Estimated by a model fitted to DFT

Crystal; Theory; Remark; Result
Im3̄m W(111)/P4₂/n Ag₄SiO₄(101) stack; ML-r²SCAN+rVV10; this method failed a lab check: work of separation; interface separation energy 3.58 J/m2
P6₃/mmc TiSe(101̄0)/Pnma BiF₃(010) stack; ML-r²SCAN+rVV10; this method failed a lab check: work of separation; interface separation energy 0.9 J/m2
F4̄3m InAs(110)/R3̄m RbTbSe₂(101̄4) stack; ML-r²SCAN+rVV10; -; interface separation energy 0.42 J/m2
Fd3̄m LaNi₂(110)/Fm3̄m Ag(110) stack; ML-r²SCAN+rVV10; -; interface separation energy 2.21 J/m2
Fm3̄m ScB₁₂(111)/I4/mcm Zr₂Ni(110) stack; ML-r²SCAN+rVV10; -; interface separation energy 6.89 J/m2
Pm3̄m PrMg(100)/P6̄m2 ZrTe(101̄0) stack; ML-r²SCAN+rVV10; -; interface separation energy 1.73 J/m2
P6₃/mmc Ru(101̄1)/Pm3̄m CsPbCl₃(110) stack; ML-r²SCAN+rVV10; this method failed a lab check: work of separation; interface separation energy 1.08 J/m2
P4̄m2 AlInAs₂(100) [zincblende (110)]/Pm3̄m BaZrO₃(100) stack; ML-r²SCAN+rVV10; -; interface separation energy 1.06 J/m2
RuAl(110) on N-ended Ti3AlN(111) (antiperovskite structure); ML-r²SCAN+rVV10; this method has passed no lab check, and failed one on pairs that react; work of interfacial separation per unit area 3.77 J/m2
I4/mmm Pt₂Si(101)/Pbcn V₂C(111) stack; ML-r²SCAN+rVV10; -; interface separation energy 3.57 J/m2
R3̄m Cs₂O(0001)/P3̄m1 SrMg₂N₂(101̄1) stack; ML-r²SCAN+rVV10; -; interface separation energy 0.22 J/m2
P6₃/mmc Ti₃SiC₂(101̄2)/Im3̄m Na(100) stack; ML-r²SCAN+rVV10; -; interface separation energy 1.15 J/m2
Al₃Sc(111) on a TiO₂(101) (rutile type) substrate; ML-r²SCAN+rVV10; this method failed a lab check: a work of adhesion's change between two substrates; work of interfacial separation per unit area 1.74 J/m2
Fm-3m Au(111) on Fm-3m VH2(110); ML-r²SCAN+rVV10; -; interface separation energy 2.19 J/m2
P4/nmm TaMoN(001)/R3̄m NiCl₂(0001) stack; ML-r²SCAN+rVV10; this method failed a lab check: work of separation; interface separation energy 0.58 J/m2
P63/mmc AuSn(0001) on I4/m Nb5Te4(100); ML-r²SCAN+rVV10; -; interface separation energy 1.09 J/m2
Zr(0001) on a Fe2P-structured Pd₂Si(0001) substrate; ML-r²SCAN+rVV10; this method has passed no lab check, and failed one on pairs that react; work of interfacial separation per unit area 3.8 J/m2
Fm3̄m Fe₃Al(110)/C2/m Nb₂Se(001) stack; ML-r²SCAN+rVV10; -; interface separation energy 2.08 J/m2
C2/m NbSb₂(101̄)/Pnnm FeSe₂(001) stack; ML-r²SCAN+rVV10; this method failed a lab check: work of separation; interface separation energy 0.96 J/m2
P4/nmm TaMoN(001)/R3̄ CaSnF₆(112̄0) stack; ML-r²SCAN+rVV10; this method failed a lab check: work of separation; interface separation energy 1.24 J/m2
Im3̄m Fe(100)/P4/mbm Nb₃B₂(100) stack; ML-r²SCAN+rVV10; -; interface separation energy 4.86 J/m2
Pm3̄m FeCo(110)/Fd3̄m MgCu₂(110) stack; ML-r²SCAN+rVV10; -; interface separation energy 3.3 J/m2
Pm3̄m ZrIr₃(110)/R3̄c LaAlO₃(101̄4) stack; ML-r²SCAN+rVV10; this method failed a lab check: work of separation; interface separation energy 2.12 J/m2
Fm3̄m PtIn₂(110)/Pm3̄m ThTe(110) stack; ML-r²SCAN+rVV10; -; interface separation energy 1.78 J/m2
V(110) on a fluorite-structured CoSi₂(111) substrate; ML-r²SCAN+rVV10; this method has passed no lab check, and failed one on pairs that react; work of interfacial separation per unit area 4.63 J/m2
I4/mmm MoSi₂(001)/C2/c Y₂GeO₅(110) stack; ML-r²SCAN+rVV10; this method failed a lab check: work of separation; interface separation energy 1.72 J/m2
P4/nmm LaOBr(001)/Fd3̄m ZnAl₂O₄(110) stack; ML-r²SCAN+rVV10; -; interface separation energy 0.58 J/m2
Pmmn RuB₂(001)/Fd3̄m Si(100) stack; ML-r²SCAN+rVV10; this method failed a lab check: work of separation; interface separation energy 3.22 J/m2
Im-3m Fe(100) on P63/mmc Ru(0001); ML-r²SCAN+rVV10; -; interface separation energy 4.78 J/m2
R3̄m NaRhO₂(101̄4)/I4/mmm Ba₂PbO₄(001) stack; ML-r²SCAN+rVV10; -; interface separation energy 0.89 J/m2
Pn3̄m SiC₂N₄(111)/I4₁22 CdAs₂(100) stack; ML-r²SCAN+rVV10; -; interface separation energy 0.99 J/m2
I4/mmm In(110)/I4̄2d AgGaS₂(110) stack; ML-r²SCAN+rVV10; this method failed a lab check: work of separation; interface separation energy 0.68 J/m2